ML-r2SCAN with HSE06 band edges gives Sb on Ge's site in LiAlGe [F-43m] (in the growth that favours it most) (remark: further charges may be stable) a formation energy with Fermi level at valence band top (charge 0) of 0.74 eV.

ML-r2SCAN with HSE06 band edges predicts that V_{Bi} in cubic BiRhSe [P2_13, No. 198] (under the most favorable growth conditions for the defect) (remark: further charges may be stable) has a formation energy with Fermi level at valence band top (charge 0) of 2.68 eV.

ML-r2SCAN with HSE06 band edges predicts that Be on B's site in MgSn(BO3)2 [R-3] (in the growth that favours it most) (remark: further charges may be stable) has a formation energy with Fermi level at valence band top (charge 0) of 2.27 eV.

ML-r2SCAN with HSE06 band edges gives N_{O} in monoclinic Nb2O5 [C2/c, No. 15] (under the most favorable growth conditions for the defect) (remark: further charges may be stable) a formation energy with Fermi level at valence band top (charge 0) of 3.01 eV.

ML-r2SCAN with HSE06 band edges gives N on H's site in C5H6N4O4 [P21/c] (in the growth that favours it most) (remark: further charges may be stable) a formation energy with Fermi level at valence band top (charge 0) of 1.26 eV.

ML-r2SCAN with HSE06 band edges gives Li_{Mg} in rhombohedral MgSe [R3m, No. 160] (under the most favorable growth conditions for the defect) (remark: further charges may be stable) a formation energy with Fermi level at valence band top (charge 0) of 1.12 eV.

ML-r2SCAN+rVV10 with HSE06 band edges gives Pr_{Cd} in rhombohedral CdIn4P4Se [R3m, No. 160] (under the most favorable growth conditions for the defect) (remark: further charges may be stable) a formation energy with Fermi level at valence band top (charge 0) of 1.86 eV.

ML-r2SCAN with HSE06 band edges predicts that Fe_{i} in cubic FeSb [F-43m, No. 216] (under the most favorable growth conditions for the defect) (remark: further charges may be stable) has a formation energy with Fermi level at valence band top (charge 0) of 1.77 eV.

ML-r2SCAN+rVV10 with HSE06 band edges predicts that Li_{i} in monoclinic HgCd2Se3 [Cc, No. 9] (under the most favorable growth conditions for the defect) (remark: further charges may be stable) has a formation energy with Fermi level at valence band top (charge 0) of 0.43 eV.

ML-r2SCAN+rVV10 with HSE06 band edges gives O_{Te} in orthorhombic TlAgTe [Pnma, No. 62] (under the most favorable growth conditions for the defect) (remark: further charges may be stable) a formation energy with Fermi level at valence band top (charge 0) of 1.50 eV.

ML-r2SCAN with HSE06 band edges predicts that H_{i} in trigonal BaTiP2S8 [P-3, No. 147] (under the most favorable growth conditions for the defect) (remark: further charges may be stable) has a formation energy with Fermi level at valence band top (charge 0) of 1.22 eV.

ML-r2SCAN with HSE06 band edges gives Te_{P} in rhombohedral CdGa4P4Te [R3m, No. 160] (under the most favorable growth conditions for the defect) (remark: further charges may be stable) a formation energy with Fermi level at valence band top (charge 0) of 1.40 eV.

ML-r2SCAN+rVV10 with HSE06 band edges gives Zn_{Cd} in trigonal CdZn4Te5 [P3, No. 143] (under the most favorable growth conditions for the defect) (remark: further charges may be stable) a formation energy with Fermi level at valence band top (charge 0) of -0.06 eV.

ML-r2SCAN with HSE06 band edges predicts that Y_{Zn} in cubic ZnBe3Te4 [P-43m, No. 215] (under the most favorable growth conditions for the defect) (remark: further charges may be stable) has a formation energy with Fermi level at valence band top (charge 0) of 3.17 eV.

ML-r2SCAN+rVV10 with HSE06 band edges gives Sr vacancy in Sr2Al2S5 [P-3m1] (in the growth that favours it most) (remark: further charges may be stable) a formation energy with Fermi level at valence band top (charge 0) of 2.18 eV.

ML-r2SCAN+rVV10 with HSE06 band edges predicts that H_{i} in orthorhombic HgZn3Te4 [Pmn2_1, No. 31] (under the most favorable growth conditions for the defect) (remark: further charges may be stable) has a formation energy with Fermi level at valence band top (charge 0) of 2.50 eV.

ML-r2SCAN+rVV10 with HSE06 band edges gives O_{i} in monoclinic GaAlO3 [Cc, No. 9] (under the most favorable growth conditions for the defect) (remark: further charges may be stable) a formation energy with Fermi level at valence band top (charge 0) of 3.24 eV.

ML-r2SCAN with HSE06 band edges predicts that Pt_{P} in monoclinic BeSiAsP [Cc, No. 9] (under the most favorable growth conditions for the defect) (remark: further charges may be stable) has a formation energy with Fermi level at valence band top (charge 0) of 2.29 eV.

ML-r2SCAN with HSE06 band edges gives V_{F} in monoclinic SrZr2F10 [C2/c, No. 15] (under the most favorable growth conditions for the defect) (remark: further charges may be stable) a formation energy with Fermi level at valence band top (charge 0) of 1.20 eV.

ML-r2SCAN with HSE06 band edges predicts that V_{Cu} in tetragonal Cu2CdSiSe4 [I-42m, No. 121] (under the most favorable growth conditions for the defect) (remark: further charges may be stable) has a formation energy with Fermi level at valence band top (charge 0) of 0.76 eV.

ML-r2SCAN with HSE06 band edges gives interstitial Ag in Ag2O [Pn-3m] (in the growth that favours it most) (remark: further charges may be stable) a formation energy with Fermi level at valence band top (charge 0) of 1.40 eV.

ML-r2SCAN+rVV10 with HSE06 band edges predicts that K on Cs's site in KCsTe [Pnma] (in the growth that favours it most) (remark: further charges may be stable) has a formation energy with Fermi level at valence band top (charge 0) of 0.05 eV.

ML-r2SCAN with HSE06 band edges gives V on Mg's site in MgZnF4 [I41/a] (in the growth that favours it most) (remark: further charges may be stable) a formation energy with Fermi level at valence band top (charge 0) of 0.89 eV.

ML-r2SCAN with HSE06 band edges predicts that Zn on Si's site in Si [Cmcm] (in the growth that favours it most) (remark: further charges may be stable) has a formation energy with Fermi level at valence band top (charge 0) of 1.62 eV.

ML-r2SCAN with HSE06 band edges predicts that Fe on Ca's site in Ca7Hf3Tl14B7N25 [P4/mmm] (in the growth that favours it most) (remark: further charges may be stable) has a formation energy with Fermi level at valence band top (charge 0) of 1.80 eV.

ML-r2SCAN with HSE06 band edges predicts that As_{i} in rhombohedral Al2AsP [R3m, No. 160] (under the most favorable growth conditions for the defect) (remark: further charges may be stable) has a formation energy with Fermi level at valence band top (charge 0) of 3.81 eV.

ML-r2SCAN with HSE06 band edges predicts that Li_{Sc} in hexagonal Sc3LiSiS7 [P6_3, No. 173] (under the most favorable growth conditions for the defect) (remark: further charges may be stable) has a formation energy with Fermi level at valence band top (charge 0) of 1.82 eV.

ML-r2SCAN+rVV10 with HSE06 band edges gives Sb_{Sn} in monoclinic BaSnSiS4 [P2_1/m, No. 11] (under the most favorable growth conditions for the defect) (remark: further charges may be stable) a formation energy with Fermi level at valence band top (charge 0) of 0.97 eV.

ML-r2SCAN+rVV10 with HSE06 band edges gives Zr on Sc's site in Sc2TeSe2 [Immm] (in the growth that favours it most) (remark: further charges may be stable) a formation energy with Fermi level at valence band top (charge 0) of 0.53 eV.

ML-r2SCAN+rVV10 with HSE06 band edges gives V_{O} in hexagonal MoOS [P-6m2, No. 187] (under the most favorable growth conditions for the defect) (remark: further charges may be stable) a formation energy with Fermi level at valence band top (charge 0) of 1.50 eV.

ML-r2SCAN with HSE06 band edges gives S_{Zn} in cubic Zn4Te3S [P-43m, No. 215] (under the most favorable growth conditions for the defect) (remark: further charges may be stable) a formation energy with Fermi level at valence band top (charge 0) of 2.53 eV.

ML-r2SCAN with HSE06 band edges gives S_{i} in monoclinic Na4P2S7 [C2/c, No. 15] (under the most favorable growth conditions for the defect) (remark: further charges may be stable) a formation energy with Fermi level at valence band top (charge 0) of 0.83 eV.